# A fitted model's guesses for real and hypothetical materials

We ran ML-r2SCAN+rVV10 on the Mg(0001)–1L-MoSe2 interface and found that its work of adhesion W_adh for rigid separation is 0.50 J/m².
We ran ML-r²SCAN on tetragonal Rh6MgW [I-4, tetragonal] and found that its free-carrier plasma frequency is 4.24 eV.